Read every value below as a machine-learned estimate of what the stated method would give, not as a calculation or measurement. Some random noise has been added.

With the estimated r2SCAN+rVV10 functional, the interfacial work of separation (both surfaces relaxed, impurity retained by the one that binds it more strongly) for Rh(001)/ZnGa2O4(001) (spinel structure) with Cl at a coverage of 0.80 ML between film and substrate (remark: this method failed a lab check: a work of adhesion's change between two substrates) works out to about 0.7 J/m².
Turning to a film of Ba(110) on Ni2Si(210) (Co2Si structure) with Cl at 1.00 monolayer coverage at the interface (remark: not checked against measurements), the estimated r2SCAN relaxed work of separation amounts to 1.87 J/m².
If you need the segregation energy (negative when the best interface site is more stable than a site inside the semiconductor) for an extra Cu atom between lattice sites at the Ge(001) face beneath a layer of amorphous Al2Si2O7 (remark: an idealized interface; a learned potential made the glass), estimated r2SCAN gives -1.56 eV.
Here the dopant segregation energy (positive if the dopant prefers the semiconductor interior to every interface site) for Pd at an interstitial site sitting between the IrO2 film and the Si(110) surface (remark: an idealized interface) is given by estimated r2SCAN as -1.0 eV.
This section concerns the ZrC/Si(110) heterointerface hosting substitutional S (remark: an idealized interface), whose segregation energy (best interface site versus semiconductor bulk, negative values favour pile-up) in estimated r2SCAN is about -3.0 eV.
Property: segregation energy per dopant atom; system: an extra Na atom between lattice sites at the interface between Zr5Te4 and Si(001) (remark: an idealized interface); estimated r2SCAN value: about -2.4 eV.
In this work, the best-site segregation energy (interface minus semiconductor interior) for the P_Si substitutional defect at an interface site in the amorphous Hf0.7Ga0.3O1.85/SiGe3(001) stack (remark: an idealized interface; a learned potential made the glass) at the estimated r2SCAN level is -0.4 eV.
Using estimated r2SCAN, we find that the best-site segregation energy (interface minus semiconductor interior) for a single Mg atom replacing Si at the junction of TiGe2 (C54) and Si(111) (remark: an idealized interface) is about -2.0 eV.
The estimated HSE06 number for the defect binding energy (pair and separate parts all uncharged, positive means bound) of an extra O atom between lattice sites paired with substitutional Cu on the C site at nearest-neighbour distance in diamond is 2.20 eV.
Estimated r2SCAN+rVV10 work of separation for Cr(110) on NbN(001) (rock salt structure) with an amount of S equivalent to 0.10 ML trapped beneath the film (remark: this method has passed no lab check, and failed one on pairs that react): about 2.0 J/m².
At the estimated r2SCAN level, the segregation energy per atom (most stable interface position minus a position inside the semiconductor) for Sn on SiGe(110) with one Bi atom in place of a host Si atom at the interface (remark: an idealized interface) is -1.63 eV.
For the Na(110)/N-ended TaN(11-21) (ε-TaN structure) stack with Mg at a coverage of 0.38 ML between the layers (remark: this method has passed no lab check, and failed one on pairs that react), the estimated r2SCAN+rVV10 interfacial work of separation (both surfaces relaxed, impurity retained by the one that binds it more strongly) is 1.1 J/m2.
When Pd(111)/rutile-type RuO2(100) with 1.4e15 atoms/cm² of B between film and substrate (remark: this method has passed no lab check, and failed one on pairs that react) is treated with estimated r2SCAN+rVV10, the relaxed work of adhesion is 3.23 J/m².
